ML-DFT (r2SCAN) predicts that Al with Mn in solid solution (850 K) has a Gibbs free energy of grain boundary segregation of -0.09 eV. ML-DFT (r2SCAN) gives ScAl8InN10 [I-4m2] (temperature: 300) a mean κ_lat at 300 K with no phonon–isotope scattering (r2SCAN phonon BTE) of 84 W/m-K. ML-DFT (r2SCAN) predicts that C and Ni on each other's sites in cementite-type trinickel carbide (charge: 0) has a total energy change on exchanging the positions of two nearby atoms of 4.26 eV. ML-r2SCAN+rVV10 gives C14H12F2N4O4 [#5] a shear modulus of 6.8 GPa. ML-r2SCAN with HSE06's shift predicts that silicon barium aluminum oxide glass (Si0.71Ba0.19Al0.1O1.76) (remark: a learned potential made the glass; this method failed a lab check) has a predicted E_Tauc of 6.48 eV. ML-HSE06+SOC gives the InAlP (In content 75%)/GaP heterojunction on a (110) GaAs substrate (remark: this method failed a lab check) a ΔEv (In0.75Al0.25P relative to GaP) of -0.11 eV. ML-r2SCAN+rVV10 predicts that the Ta2TiTe4W3Se8(101) surface [#3] has a vacuum work function of 4.96 eV. ML-r2SCAN+rVV10 predicts that the TaSe2/ML HfSe2 contact has an unrelaxed work of separation W_sep of 0.26 J/m². ML-DFT (r2SCAN) gives an ErH2 contact to SiGe(001) an interface energy of 0.40 J/m². ML-r2SCAN+rVV10 predicts that P-4m2 CdZnTe2(100) [zincblende (110)] on P63/mmc SrCuAs(11-20) (remark: this method failed a lab check) has a separation work of 0.96 J/m². ML-DFT (r2SCAN) predicts that Ga16V15Ru [#71] has a predicted VBM–CBM gap of 0.00 eV. ML-r2SCAN+U gives Ba3CuSb2O9 [#194] (T/K = 300) a kL (no isotope scattering) of 1.61 W/m-K. ML-r2SCAN with HSE06 band edges gives a W5Si3 contact to Si(111), with Ba segregation (remark: this method failed a lab check) an Ec − EF at the interface of 0.32 eV. ML-RPBE gives the TbPdCu4(201) surface [#65] a DFT (RPBE) adsorption energy for S* of -2.07 eV. ML-r2SCAN+rVV10 predicts that Zn5Ta3N8 [#166] has a predicted VBM–CBM gap of 0.00 eV. ML-DFT (r2SCAN) gives In2Hg3Au4O12 [#14] a total (electronic + ionic) dielectric constant of 12.8. ML-hybrid DFT (HSE06) gives YKCl4 [#62] a predicted VBM–CBM gap of 6.09 eV. ML-DFT (r2SCAN) predicts that TiGe3O5 [#156] has a predicted VBM–CBM gap of 1.44 eV. ML-r2SCAN+rVV10 gives the Bi2CdS4(0001) surface [#166] an ionisation energy of 6.50 eV. ML-DFT-PBEsol predicts that the (01-18) surface of Hf4STe3 [R-3m] has a vacuum work function of 3.55 eV. ML-DFT (r2SCAN) predicts that Hf23.5Ba9Al7.7Bi2.6O29.2N28.1 glass (remark: a learned potential made the glass) has a static k value of 18.0. ML-DFT (r2SCAN) predicts that Ru with Zr in solid solution (850 K) has a Gibbs free energy of grain boundary segregation of -0.61 eV. ML-RPBE gives the Sr3Zn3In(100) surface [#12] a DFT (RPBE) adsorption energy for O* of -1.87 eV. ML-r2SCAN+U+rVV10 on a learned potential's paths predicts that iodine vacancy (v_{I}) diffusion in vanadium(II) iodide [#164] (ion charge: -1, path: the easiest) has an activation barrier for hopping of 1.03 eV. ML-DFT (r2SCAN) gives a ZrGe2 contact to SiGe(001) an interface energy of 0.96 J/m². ML-r2SCAN+rVV10 with HSE06 band edges predicts that monolayer BiOCl on Pd(110) (remark: this method failed a lab check) has an Ec − EF at the interface of 0.01 eV. ML-DFT (r2SCAN) gives Ag4HgGa3(SO4)8 [#12] an incompressibility of 51.6 GPa. ML-r2SCAN+rVV10 predicts that amorphous Hf47Ge31Co14Zr8 oxide (remark: a learned potential made the glass) has a density of 7.03 g/cc. ML-r2SCAN+rVV10 with HSE06 band edges gives Ru5Si3(110) (Pbam) on Pr2O3(100) (Ia-3) (remark: this method failed a lab check; 4f levels left out) an Ec − EF at the interface of 1.86 eV. ML-DFT (r2SCAN) predicts that the hafnium diphosphate(001) surface [#4] has an ionisation energy of 8.56 eV. ML-DFT (r2SCAN) predicts that the La2Ni2Cd(021) surface [#65] has a meta-GGA (r2SCAN) adsorption energy for *H of -0.75 eV. ML-DFT (r2SCAN) gives Nb2NSe2 [#166] an electrical resistivity at 300 K of 91 micro-ohm cm.